Estimates from a network trained on simulations for materials that may not exist (not simulated directly):

Q: What does ML-DFT (r2SCAN) give for La2Cu2Zn3 (C2/m)?
A: The elastic stiffness constant C12 is 54 GPa.

Q: What does ML-DFT (r2SCAN) give for Ca2La (Cmcm, no. 63)?
A: The elastic stiffness constant C12 is 12 GPa.

Q: What does ML-DFT (r2SCAN) give for Hf3TaCo4 (R-3m, no. 166)?
A: The elastic stiffness constant C12 is 113 GPa.

Q: What does ML-r²SCAN+rVV10 give for CuSrAl4Te8 (P-42m, no. 111)?
A: The elastic stiffness constant C12 is 28 GPa.

Q: What does ML-r²SCAN+U give for CoRh2TeO8 (Cmmm, no. 65)?
A: The elastic stiffness constant C12 is 36 GPa.

Task: estimate the ML-DFT (r2SCAN) result for ordered Hf0.25Ti0.75Ir (P4/mmm, no. 123).
Answer: elastic stiffness constant C12 159 GPa

Q: What does ML-DFT (r2SCAN) give for ZrTaZn4 (F-43m, no. 216)?
A: The elastic stiffness constant C12 is 86 GPa.

Q: What does ML-r²SCAN+rVV10 give for CaTiSb2 (R-3m, no. 166)?
A: The elastic stiffness constant C12 is 37 GPa.

Task: estimate the ML-DFT (r2SCAN) result for LaNbO4 (C2/m, no. 12).
Answer: elastic stiffness constant C12 80 GPa

Task: estimate the ML-DFT (r2SCAN) result for ZrNiAl2 (R-3m, no. 166).
Answer: elastic stiffness constant C12 77 GPa

Q: What does ML-DFT (r2SCAN) give for Hg2OF3 (Pm, no. 6)?
A: The elastic stiffness constant C12 is 51 GPa.

Q: What does ML-DFT (r2SCAN) give for LiLaSe2 (R-3m, no. 166)?
A: The elastic stiffness constant C12 is 30 GPa.

Q: What does ML-DFT (r2SCAN) give for Ba3Mg9Cu2Ag2Pd3Au (I4mm)?
A: The elastic stiffness constant C12 is 31 GPa.

Q: What does ML-r²SCAN+rVV10 give for Ra3Sb2O (Pbam)?
A: The elastic stiffness constant C12 is 23 GPa.

Q: What does ML-DFT (r2SCAN) give for Mg4RhIn7 (P-3m1, no. 164)?
A: The elastic stiffness constant C12 is 40 GPa.

Q: What does ML-DFT (r2SCAN) give for Sc13GaTe2H9SN6 (Cm, no. 8)?
A: The elastic stiffness constant C12 is 52 GPa.

Task: estimate the ML-DFT (r2SCAN) result for Gd2VNi18B2As8 (R3m, no. 160).
Answer: elastic stiffness constant C12 126 GPa

Task: estimate the ML-r²SCAN+rVV10 result for RbYSiS4 (P2_12_12_1, no. 19).
Answer: elastic stiffness constant C12 16 GPa

Task: estimate the ML-DFT (r2SCAN) result for Y3ZnGa2 (P-3m1, no. 164).
Answer: elastic stiffness constant C12 43 GPa

Q: What does ML-DFT (r2SCAN) give for U2MgRhO6 (P21/c)?
A: The elastic stiffness constant C12 is 140 GPa.

Task: estimate the ML-DFT (r2SCAN) result for LaPd2Al10 (Fmmm, no. 69).
Answer: elastic stiffness constant C12 65 GPa

Task: estimate the ML-DFT (r2SCAN) result for ZrNbGa (P-62m, no. 189).
Answer: elastic stiffness constant C12 97 GPa

Task: estimate the ML-DFT (r2SCAN) result for Pd2Mg3In2 (C2/m, no. 12).
Answer: elastic stiffness constant C12 62 GPa

Task: estimate the ML-DFT (r2SCAN) result for Sr2Pd6Tl (C2/m, no. 12).
Answer: elastic stiffness constant C12 71 GPa

Task: estimate the ML-DFT (r2SCAN) result for CaGa2In8 (P4/mmm, no. 123).
Answer: elastic stiffness constant C12 35 GPa

Q: What does ML-DFT (r2SCAN) give for TiAg2P12 (C2/c, no. 15)?
A: The elastic stiffness constant C12 is 42 GPa.

Task: estimate the ML-DFT (r2SCAN) result for FePO2S2 (C2).
Answer: elastic stiffness constant C12 14 GPa

Q: What does ML-r²SCAN+rVV10 give for Cr3Te2W2 (P4bm)?
A: The elastic stiffness constant C12 is 43 GPa.

Task: estimate the ML-DFT (r2SCAN) result for Lu9Mg12ZnInGa5 (Imm2, no. 44).
Answer: elastic stiffness constant C12 35 GPa

Q: What does ML-DFT (r2SCAN) give for CaSiN2 (Cm, no. 8)?
A: The elastic stiffness constant C12 is 76 GPa.

Q: What does ML-r²SCAN+rVV10 give for SbSe (Imm2, no. 44)?
A: The elastic stiffness constant C12 is 13 GPa.

Q: What does ML-DFT (r2SCAN) give for Ca6MgSb (I4/mmm)?
A: The elastic stiffness constant C12 is 15 GPa.